Estimates from a network trained on simulations for real and hypothetical materials

In5Bi3S6O6 (space group No. 13) by ML-r2SCAN → hole mass 1.7 m_0
SnSF2 (space group No. 29) by ML-r2SCAN+rVV10 → hole mass 1.9 m_0
ordered Sr0.8Ca0.2ZrO3 (space group No. 83) by ML-r2SCAN → hole mass 3.0 m_0
ordered Cs0.5Li0.5Br0.5Cl0.5 (space group No. 129) by ML-r2SCAN+rVV10 → hole mass 2.5 m_0
BaMnCo2Cu2O7 (space group Cmcm) by ML-r2SCAN+U → hole mass 2.6 m_0
C8H10BaI4O8 (space group P-1) by ML-r2SCAN+rVV10 → hole mass 3.1 m_0
K3NaZnCl6 (space group No. 167) by ML-r2SCAN+U+rVV10 → hole mass 7 m_0
PbNpO4 (space group No. 166) by ML-r2SCAN → hole mass 2.2 m_0
YAgMo2O8 (space group C2/m) by ML-r2SCAN → hole mass 5 m_0
AgBeAlTe3 (space group Cm) by ML-r2SCAN+rVV10 → hole mass 0.5 m_0
MgAl2SiAs4 (space group No. 82) by ML-r2SCAN+rVV10 → hole mass 0.6 m_0
ordered Rb3.5Na0.5Hf2Cl9F3 (space group No. 72) by ML-r2SCAN+rVV10 → hole mass 4 m_0